Estimated by a model fitted to DFT

| formula | symmetry | system | theory | result |
|---|---|---|---|---|
| SiC | - | Cd_Si–V_Si complex in charge state +2, 3C | ML-predicted r2SCAN | kinetic barrier to long-range diffusion 4.63 eV |
| YF3 | Pnma | mobile interstitial Pt in the 0 charge state, orthorhombic | estimated HSE06 | migration energy 1.17 eV |
| HfO2 | P21/c | interstitial Ru atom carrying total charge +3, monoclinic | ML-estimated r2SCAN | migration enthalpy 3.43 eV |
| tetragonal ZrO2 | - | Hf_i [+4] | surrogate HSE06 | long-range migration barrier 2.41 eV |